Q: What does ML-r²SCAN give for rhombohedral caesium hexafluorogermanate (Cs2GeF6) (R-3m)?
A: The estimated band gap is 7.25 eV.

Q: What does ML-r²SCAN give for MgRuAs (P-62m)?
A: The estimated band gap is 0.00 eV.

Q: What does ML-r2SCAN+U give for tetragonal CuZn2F6 (P4_2/mnm)?
A: The estimated band gap is 2.41 eV.

Q: What does ML-r²SCAN give for Zr8TiMo7C16 (Pm)?
A: The estimated band gap is 0.00 eV.

Task: estimate the ML-r²SCAN result for monoclinic Ho15Tl4Fe3C8 (Cc) (remark: 4f levels left out).
Answer: estimated band gap 0.00 eV

Task: estimate the ML-r2SCAN+rVV10 result for orthorhombic germanium(II) selenide (GeSe) (Pnma).
Answer: estimated band gap 1.02 eV

Task: estimate the ML-r²SCAN result for tetragonal Li3Zn4NbS8 (P-4).
Answer: estimated band gap 1.36 eV

Task: estimate the ML-r²SCAN result for hexagonal Sc2NiAs2 (P6_3mc).
Answer: estimated band gap 0.00 eV

Q: What does ML-r2SCANh give for MgSiAs2 (I-42d)?
A: The estimated band gap is 1.95 eV.

Q: What does ML-TASK give for monoclinic Sn2MoO5 (P2_1/c)?
A: The estimated band gap is 2.42 eV.

Q: What does ML-r2SCAN+rVV10 give for VCr (Cmmm)?
A: The estimated band gap is 0.00 eV.

Task: estimate the ML-r²SCAN result for tetragonal LiLaHfC (P4/mmm).
Answer: estimated band gap 0.00 eV

Q: What does ML-r²SCAN give for triclinic Hf12P13 (P-1)?
A: The estimated band gap is 0.00 eV.

Q: What does ML-r2SCAN+U give for monoclinic LaWO4 (P2/c)?
A: The estimated band gap is 1.49 eV.

Q: What does ML-r2SCAN+rVV10 give for tetragonal SmCo2Sn6Ir2 (I-42m) (remark: 4f levels left out)?
A: The estimated band gap is 0.00 eV.

Task: estimate the ML-r²SCAN result for CsY5HfIr4Au7 (P-1).
Answer: estimated band gap 0.00 eV

Q: What does ML-r²SCAN give for rhombohedral HoMgZn3S6 (R-3m) (remark: 4f levels left out)?
A: The estimated band gap is 0.00 eV.

Q: What does ML-r²SCAN give for tetragonal Zr8Sc14Co3Si16 (P4/mbm)?
A: The estimated band gap is 0.00 eV.

Task: estimate the ML-r2SCAN+rVV10 result for Gd3AsS3 (P21/m).
Answer: estimated band gap 0.32 eV

Q: What does ML-r2SCAN+rVV10 give for orthorhombic Sc5Os2In4 (Pbam)?
A: The estimated band gap is 0.00 eV.

Task: estimate the ML-r²SCAN result for Gd7Hf5O20 (Pmc21).
Answer: estimated band gap 0.79 eV

Q: What does ML-r²SCAN give for hexagonal Ba3Ru(CAs)3 (P6_3/m)?
A: The estimated band gap is 0.00 eV.

Q: What does ML-r²SCAN give for orthorhombic Sc2OSe2 (Ibam)?
A: The estimated band gap is 0.31 eV.

Q: What does ML-r²SCAN give for Na2PdS8O26 (P21/c)?
A: The estimated band gap is 2.10 eV.

Task: estimate the ML-r2SCAN+rVV10 result for monoclinic C7H11YN2O4V (P2_1).
Answer: estimated band gap 2.38 eV

Task: estimate the ML-r²SCAN result for tetragonal SrPdAs (I4_1md).
Answer: estimated band gap 0.00 eV

Q: What does ML-r²SCAN give for tetragonal Bi15V16AsO64 (I-4m2)?
A: The estimated band gap is 2.77 eV.

Task: estimate the ML-r²SCAN result for CdInGaS4 (I-4).
Answer: estimated band gap 2.27 eV

Task: estimate the ML-r²SCAN result for orthorhombic Lu2In2SbIO4 (Cmce).
Answer: estimated band gap 0.76 eV

Q: What does ML-r²SCAN give for Ga6Ir2Au (P63/mcm)?
A: The estimated band gap is 0.00 eV.

Task: estimate the ML-r²SCAN result for monoclinic Li3MgAg6 (P2_1/m).
Answer: estimated band gap 0.00 eV

Q: What does ML-r2SCAN+U+rVV10 give for monoclinic Bi2InO(SeO3)2Cl3 (P2_1/m)?
A: The estimated band gap is 3.65 eV.